Task: estimate the ML-r²SCAN+rVV10 result for a tetragonal BaSrTi2O6(110) [perovskite (100)]/half-Heusler YPtSb(110) stack (remark: this method failed a lab check).
Answer: work of separation 1.5 J/m²

Q: What does ML-HSE06 give for monoclinic C12H22Li2O2Mo2 (space group C2/m, #12)?
A: The predicted band gap is 3.5 eV.

Task: estimate the ML-r²SCAN result for a film of PtGa2 on GaSb(100).
Answer: interface energy 0.7 J/m²

Q: What does ML-PBEsol give for Co2HfSi (space group Fm-3m)?
A: The phonon-limited resistivity at 300 K is 34 μΩ cm.